Surrogate-model predictions

Compound & Theory & Remark & Work of separation W$_{sep}$ [J/m2] \\
\hline
ScS(100)/FePd(101) interface & surrogate r²SCAN+rVV10 & - & 1.9 \\
MgAg(100)/SiC$_2$N$_4$(100) interface & surrogate r²SCAN+rVV10 & this method failed a lab check: work of separation & 1.6 \\